Estimated by a model fitted to DFT

compound	symmetry	case	functional	result
α-quartz SiO2	P3221	F on O's site next to Sr on Si's site	ML-predicted HSE06	fixed-charge binding energy for F_O(-1) + Sr_Si(-2) → F_O–Sr_Si(-3) -0.03 eV
SiC	-	interstitial W, q = +4, 4H	estimated r2SCAN	activation energy for migration 2.07 eV